Predictions of a model fitted to DFT for known or invented materials:

[ML-HSE06] Ca₄BeSe₅(103) slab (I-4, No. 82), from the bulk band edges: ionization potential = 5.7 eV
[ML-r2SCAN] Ba₃Sc₂WO₉(10-10) slab (P-3m1, No. 164), from the bulk band edges: ionization potential = 5.6 eV
[ML-r2SCAN] LiMoO₂(010) slab (Cmc2₁, No. 36), from the bulk band edges: ionization potential = 3.4 eV
[ML-r2SCAN] CaCN₂ (calcium cyanamide) (R-3m, No. 166), (11-20) slab, from the bulk band edges: ionization potential = 4.7 eV
[ML-HSE06] Al2VO4 (C2/m), (111) surface, from the bulk band edges: ionization potential = 4.0 eV
[ML-HSE06] AgNb₃O₈(101) slab (Ibam, No. 72), from the bulk band edges: ionization potential = 7.8 eV
[ML-HSE06] Ca₂Cd₂As₃(131) slab (C2/m, No. 12), from the bulk band edges: ionization potential = 3.9 eV
[ML-r2SCAN] ordered PtSnSe₀.₅S₀.₅(102) slab (P2₁, No. 4), from the bulk band edges: ionization potential = 5.1 eV
[ML-r2SCAN] KF (potassium fluoride) (Fm-3m, No. 225), (210) slab, from the bulk band edges: ionization potential = 6.6 eV
[ML-r2SCAN] AgLa₂Se₄O₁₆(001) slab (P-1, No. 2), from the bulk band edges: ionization potential = 8.1 eV
[ML-r2SCAN+rVV10] Na(H3PO4)(HSeO4) (P21), (010) surface, from the bulk band edges: ionization potential = 8.1 eV
[ML-HSE06] ordered Mo₀.₄W₀.₆Se₁.₅S₀.₅(100) slab (C2, No. 5), from the bulk band edges: ionization potential = 5.5 eV
[ML-HSE06] Ba₇Mn₈PbO₂₄(111) slab (P-4, No. 81), from the bulk band edges: ionization potential = 5.5 eV
[ML-r2SCAN] Rb₄CdGe₂O₇(010) slab (P2₁/c, No. 14), from the bulk band edges: ionization potential = 4.1 eV
[ML-r2SCAN] Rb6SiSn4O9 (P21/c), (011) surface, from the bulk band edges: ionization potential = 3.4 eV
[ML-HSE06] Tutton salt Rb₂Ni(SeO₄)₂·6H₂O(010) slab, from the bulk band edges: ionization potential = 7.7 eV
[ML-HSE06] Cd5Al2Te8 (I-4m2), (101) surface, from the bulk band edges: ionization potential = 5.8 eV
[ML-r2SCAN] double perovskite Ba₂HoSbO₆(111) slab, from the bulk band edges (remark: 4f levels left out): ionization potential = 3.3 eV
[ML-r2SCAN] BiV₃O₉(010) slab (P2₁2₁2, No. 18), from the bulk band edges: ionization potential = 8.8 eV
[ML-HSE06] CaTe₂O₅(001) slab (Pbcn, No. 60), from the bulk band edges: ionization potential = 5.6 eV
[ML-HSE06] Sr2MgSi2O7 (C2/c), (001) surface, from the bulk band edges: ionization potential = 7.4 eV
[ML-HSE06] GeZrO₃(100) slab (I4/mcm, No. 140), from the bulk band edges: ionization potential = 5.8 eV
[ML-HSE06] ZrGa₂SnPdO₈(11-2) slab (C2/m, No. 12), from the bulk band edges: ionization potential = 6.8 eV
[ML-r2SCAN] Ba₆La₂Al₄O₁₅(101) slab (C2, No. 5), from the bulk band edges: ionization potential = 5.0 eV
[ML-r2SCAN] NaGaGeO₄(10-11) slab (R3, No. 146), from the bulk band edges: ionization potential = 7.3 eV
[ML-r2SCAN+U] Mg₄MnO₅(201) slab (C2/m, No. 12), from the bulk band edges: ionization potential = 3.8 eV
[ML-r2SCAN] TeO2 (P21/c), (100) surface, from the bulk band edges: ionization potential = 5.9 eV
[ML-r2SCAN] Na₈Sb₂PdO₁₀(20-5) slab (C2/m, No. 12), from the bulk band edges: ionization potential = 3.9 eV
[ML-HSE06] Zn₂Ge₃O₈(110) slab (C2/m, No. 12), from the bulk band edges: ionization potential = 8.7 eV
[ML-r2SCAN] Zr(CO₃)₂ (zirconium(IV) carbonate) (Pa-3, No. 205), (210) slab, from the bulk band edges: ionization potential = 8.7 eV
[ML-HSE06] SnPO₄(110) slab (Cmcm, No. 63), from the bulk band edges: ionization potential = 8.1 eV
[ML-r2SCAN+U] MnInTeO₆(010) slab (Pc, No. 7), from the bulk band edges: ionization potential = 6.8 eV